1. amorphous Sr51Ti27As22 oxide: ML-DFT (r2SCAN) (remark: a learned potential made the glass) estimated bandgap with tail states 3.58 eV
2. a-Al23.9Si16.6O40.5N19: ML-hybrid DFT (HSE06) (remark: a learned potential made the glass) estimated bandgap with tail states 4.32 eV
3. amorphous gallium-germanium-silicon-sulfur (42 at.% Ga, 6 at.% Ge, 14 at.% Si and 38 at.% S): ML-r²SCAN+D3 (remark: a learned potential made the glass) estimated bandgap without tail states 1.86 eV
4. amorphous Sb14Si7Te57Se22: ML-hybrid DFT (HSE06) (remark: a learned potential made the glass) estimated bandgap without tail states 1.38 eV
5. a-Al21.8Si10.7Ti4.4O63: ML-DFT (r2SCAN) (remark: a learned potential made the glass) estimated bandgap with tail states 3.15 eV
6. amorphous Se89Sr11 oxide: ML-DFT (r2SCAN) (remark: a learned potential made the glass) estimated bandgap with tail states 2.99 eV
7. amorphous La45Al28Si27 oxide: ML-DFT (r2SCAN) (remark: a learned potential made the glass) estimated bandgap with tail states 4.37 eV
8. a-Si12.2Al10.6Mg8.6La7.9O60.7: ML-hybrid DFT (HSE06) (remark: a learned potential made the glass) estimated bandgap with tail states 5.48 eV
9. a-Ga38.5Y2.9O51.6N7: ML-DFT (r2SCAN) (remark: a learned potential made the glass) estimated bandgap with tail states 2.78 eV
10. amorphous silicon-antimony-tellurium (11 at.% Si, 20 at.% Sb and 69 at.% Te): ML-r²SCAN+D3 (remark: a learned potential made the glass) estimated bandgap without tail states 1.04 eV
11. a-Si0.61Sr0.26Ti0.13O1.04N0.47: ML-hybrid DFT (HSE06) (remark: a learned potential made the glass) estimated bandgap with tail states 3.40 eV
12. a-Mg21.5Si10.9Al9.7O57.9: ML-DFT (r2SCAN) (remark: a learned potential made the glass) estimated bandgap with tail states 4.02 eV